ML estimates for real and hypothetical materials (not calculations)

[ML-r2SCAN+rVV10] SrCa4Se5 in I4/mmm: hole effective mass m_h* = 0.79 m_e
[an ML model of a dielectric-dependent hybrid+SOC] PbSnO3/Ba0.5Sr0.5Hf0.75Sn0.25O3, coherently strained to (001)-oriented BiGa0.75In0.25O3 (remark: this method failed a lab check): valence band step from Ba0.5Sr0.5Hf0.75Sn0.25O3 to PbSnO3 = 1.00 eV
[ML-r2SCAN meta-GGA] ThCrNi2Se4S in Imma, (110) slab: electron work function = 5.06 eV
[ML-r2SCAN meta-GGA] niobium sulfide Nb2S in I4/mcm: bulk modulus B_0 = 190 GPa
[ML-r2SCAN meta-GGA] ZrTi5N5 in P1: estimated electronic band gap = 0.00 eV
[ML-HSE06+SOC] GaAs/Al0.8125Ga0.1875As on Si0.75Ge0.25(001) (remark: this method failed a lab check): conduction band step from GaAs to Al0.8125Ga0.1875As = -0.04 eV
[ML-r2SCAN meta-GGA] ordered Ta0.5Nb0.5W in Fm-3m: Drude plasma energy ħΩ_p = 8.29 eV
[ML-r2SCAN+rVV10 with HSE06 band edges] Sb(0001) on Sb2O3(100) (valentinite structure): electron Schottky barrier = 1.55 eV
[ML-r2SCAN meta-GGA] β-tungsten, Mg as a dilute alloying solute: enthalpy of solution from the pure element = 1.41 eV
[ML-HSE06 hybrid DFT] Cu2PtAsTe4 in P4mm: estimated electronic band gap = 0.00 eV
[ML-r2SCAN meta-GGA] Sr2Mg6In intermetallic in P-3m1, (10-10) slab: electron work function = 2.86 eV
[ML-r2SCAN meta-GGA] Mn4GaC2 in Cmcm: intrinsic resistivity at 300 K = 57 μΩ cm
[ML-r2SCAN+U] magnesium tungsten oxide MgW9O24 in R3: bulk modulus B_0 = 72 GPa
[ML-r2SCAN+rVV10 with HSE06 band edges] C2/m Ni3Sn4(100)/P-3m1 MgBr2(0001) stack (remark: this method failed a lab check): electron Schottky barrier = 1.08 eV
[ML-r2SCAN meta-GGA] Pr3WO6(BO3) in P6_3: average electron effective mass = 3.3 m_e
[ML-r2SCAN meta-GGA] amorphous Zr32Pb30Ba24Ti14 oxide (remark: a learned potential made the glass): static dielectric constant = 18.6
[ML-r2SCAN meta-GGA] lead thiocyanate in C2/c, T = 300 K: κ_L (isotopically pure) = 0.96 W m-1 K-1
[an ML model of a dielectric-dependent hybrid+SOC] β-Ga1.5In0.5O3/β-Ga1.5Al0.5O3, coherently strained to (−201)-oriented β-Ga2O3 (remark: this method failed a lab check): conduction band step from β-In0.5Ga1.5O3 to β-Al0.5Ga1.5O3 = 0.51 eV
[ML-r2SCAN meta-GGA] CoV/amorphous SiO2 interface (remark: a learned potential made the glass): unrelaxed interfacial separation energy per unit area = 1.54 J/m²
[ML-r2SCAN meta-GGA] rubidium protactinium vanadium oxide RbPaVO4 in Imma, (211) slab: surface energy σ = 0.75 J/m²
[ML-r2SCAN meta-GGA] a-SiO2/a-HfO2 heterostructure with a ternary oxide interlayer of 75 cation% Ra and 25 cation% Ho (remark: a learned potential made the glass; this method failed a lab check; the HfO2 is largely crystalline): Vth change = -0.929 V
[ML-r2SCAN meta-GGA] Ti10CuSn7 intermetallic in P-31m: Drude plasma energy ħΩ_p = 1.92 eV
[ML-HSE06 hybrid DFT] Mg4Ir2GaFSb4 in I-4: estimated electronic band gap = 0.00 eV
[ML-GGA-PBEsol] Nb2OFe in F-43m: intrinsic resistivity at 300 K = 71 μΩ cm